Within ML-r2SCAN+rVV10 with HSE06 band edges, Cu vacancy in Li4TaCu3P4 (space group P-43m) (in the growth that favours it most) (remark: further charges may be stable) is found to have a formation energy with Fermi level in mid gap of 0.14 eV.
BiCrGeO5 (space group P-1, no. 2) was studied in ML-r2SCAN+U (remark: without LO-TO splitting), where its top optical phonon equals 811 cm⁻¹.
Within ML-r2SCAN+rVV10, tantalum bismuth hafnium oxide glass (Bi/(Ta+Bi+Hf) = 0.43, Hf/(Ta+Bi+Hf) = 0.12) (remark: a learned potential made the glass) is found to have a formation energy of -2.53 eV/atom.
The (201) surface of Y3CoGe2 (space group Pnma, no. 62) was studied in ML-RPBE, where its adsorption energy of O by RPBE equals -2.71 eV.
Within ML-r2SCAN with HSE06 band edges, a nitrogen antisite on the carbon site in MgBe6C2N2 (space group R3m, no. 160) (optimal growth conditions for forming the defect) (remark: further charges may be stable) is found to have a formation energy with Fermi level in mid gap of 0.57 eV.
Within an ML model of a dielectric-dependent hybrid + SOC, the Ba0.5Ca0.5ZrO3/Y0.5Bi0.5Sc0.25Lu0.75O3 heterojunction, (001) orientation, at the in-plane lattice constant of LaGa0.25Sc0.75O3 (remark: this method failed a lab check) is found to have a hole barrier from the first layer into the second of -1.64 eV.
Within ML-r2SCAN+rVV10, La4Ga2Bi (space group I-42d, no. 122) is found to have an energy of formation of -0.78 eV per atom.
Within ML-r2SCAN with HSE06's shift, amorphous Hf50Pt25La18Si7 oxide (remark: a learned potential made the glass; this method failed a lab check) is found to have a predicted Tauc gap of 4.27 eV.